{"compound": "EuPO4", "space_group": "I41/amd, No. 141", "system": "(100) surface plane, from the bulk band edges", "method": "ML-HSE06 hybrid DFT", "ionization potential (IP) [eV]": 8.93}
{"compound": "Mg2ZnO3", "space_group": "C2/c", "system": "(11-1) surface, from the bulk band edges", "method": "ML-r2SCAN meta-GGA", "ionization potential (IP) [eV]": 5.21}